Fm-3m Xe(111) on top of P-3m1 CaZn2As2(0001) was studied in ML-r2SCAN+rVV10 (remark: this method failed a lab check), where its separation work equals 0.20 J/m^2.